All values below are estimates from a machine-learned model of what the named method would give, not calculations or measurements. Some random noise has been added.

In the case of the iron(110)/molybdenum monoboride (112) (α-MoB structure) stack with carbon at 0.75 monolayer coverage between the layers (remark: this method has passed no lab check, and failed one on pairs that react), the work of separation (relaxed separated slabs minus the joined interface, per unit area, with the impurity on its preferred side) from estimated r2SCAN+rVV10 is about 2.82 J/m².
In the case of V(O)-Li(Al) in θ-Al2O3, the pairing energy for neutral pair from neutral constituents (energy cost of separating the pair) from estimated HSE06 is 6.9 eV.
This section concerns niobium at an interstitial site where Gd₅Si₃ meets silicon(111) (remark: an idealized interface), whose best-site segregation energy (interface minus semiconductor interior) in estimated r2SCAN is -1.5 eV.
Our estimated r2SCAN+rVV10 estimate of the relaxed separation energy per unit area for C-terminated ditungsten carbide (110) (ζ-Fe2N structure) covered first with boron at a dose of 1.3e15 cm^-2 and then with ruthenium(0001) (remark: this method has passed no lab check, and failed one on pairs that react) is about 3.8 J/m².
For a system consisting of tellurium occupying one Si site sitting between the AuGa₂ (fluorite type) film and the SiGe(100) surface (remark: an idealized interface), the estimated r2SCAN segregation energy (negative when the best interface site is more stable than a site inside the semiconductor) is -1.48 eV.
For lithium (bcc) on silicon(111) with bismuth substituting for Si at the interface (remark: an idealized interface), the interfacial segregation energy at the estimated r2SCAN level of theory is -2.1 eV.
For the interstitial-to-cluster binding energy of silicon-I containing a single vanadium interstitial attached to a vacancy decorated with one N on adjacent substitutional sites (remark: all defects neutral), estimated HSE06 yields about 3.3 eV.
Estimated HSE06 puts the pair binding energy (positive means attraction) for neutral defects for a substitutional Pt impurity at the Zn site complexed with a substitutional Sb impurity at the Se site in ZnSe (zinc selenide) at 2.37 eV.
We consider the titanium(0001)/lanthanum scandate (010) (orthorhombic perovskite structure) interface after the addition of sulfur at a coverage of 1.08 ML (remark: not checked against measurements), for which the estimated r2SCAN relaxed work of separation (cost per unit area of detaching the film, with the impurity on the more favourable face) is 0.1 J/m².
If estimated r2SCAN is used for palladium at an interstitial site at the interface between lutetium oxide and germanium(100) (remark: an idealized interface; a learned potential made the glass), the resulting dopant segregation energy is -0.4 eV.
Estimated r2SCAN puts the segregation energy (negative when the best interface site is more stable than a site inside the semiconductor) for one silver atom in an interstitial position where YGe (CrB type) meets silicon(100) (remark: an idealized interface) at -2.12 eV.
In the estimated HSE06 description of Cd on In's site next to interstitial S in CuAu-I ordered InGaAs2 (P-4m2, an ordered alloy), the E$_{bind}$ (isolated defects minus complex) for neutral defects is about 0.38 eV.
Entry for the rhodium(111)/lanthanum aluminate (101̄0) (rhombohedral perovskite structure) junction incorporating hydrogen at a coverage of 0.38 ML (remark: this method failed a lab check: a work of adhesion's change between two substrates): estimated r2SCAN+rVV10 interfacial work of separation = about 1.14 J/m².
